Predictions of a model fitted to DFT for real and hypothetical materials (not calculations)

Calculations on BaMn(SO4)2 in P321, trigonal with ML-r²SCAN+U yield a bulk modulus of 53 GPa.
With ML-r²SCAN+rVV10 with HSE06 band edges, we obtain for the orthorhombic Co2Si(001)/cubic PbSe(110) contact (remark: this method failed a lab check) a φ_Bn of -0.23 eV.
With ML-DFT (PBEsol), we obtain for the calcium metatantalate(001) surface in C2/m, monoclinic an ionization potential of 5.88 eV.
With ML-r²SCAN with HSE06 band edges, we obtain for a ScCu contact on N-terminated diamond(001) (remark: this method failed a lab check) a φ_Bn of 3.62 eV.
Calculations on a-SiO2/(B,Sc)O_x/a-HfO2 (B:Sc = 50:50 in the interlayer) with ML-DFT (r2SCAN) (remark: a learned potential made the glass; this method failed a lab check; the HfO2 is largely crystalline) yield a shift in threshold voltage of -0.173 V.
Calculations on 1L PdS2 supported on Zn(10-10) with ML-r²SCAN+rVV10 yield an unrelaxed work of separation W_sep of 0.44 J/m².
With ML-r²SCAN+rVV10, we obtain for orthorhombic CuTe(001) on top of α-CdP2(100) (remark: this method failed a lab check) a work of interfacial separation of 0.38 J/m².
Calculations on MgNiCoF6 in P-31c, trigonal with ML-r²SCAN+U and HSE06 yield a static dielectric constant κ of 5.60.
Calculations on Ca(i) migration in NaCa2NbMo2O11 in Cmmm, orthorhombic (ion charge: 2, path: the easiest) with ML-r²SCAN on a learned potential's paths yield a diffusion barrier of 0.64 eV.
Calculations on amorphous Mo86Hf14 oxide with ML-r²SCAN+rVV10 (remark: a learned potential made the glass) yield a formation energy E_f of -2.44 eV atom⁻¹.
With ML-DFT (r2SCAN), we obtain for Y2PdS2O9 in R-3m, rhombohedral an electron band mass of 5.7 m_0.
Calculations on an interstitial Na atom in Ag6SiO4(SO4) in I4_1/amd, tetragonal with an ML model of the study of a defect (r²SCAN, against HSE06's band edges, with one trapped carrier's self-interaction removed) (remark: further charges may be stable) yield a ΔE_f of the defect at midgap under optimal growth conditions for its formation of 2.00 eV.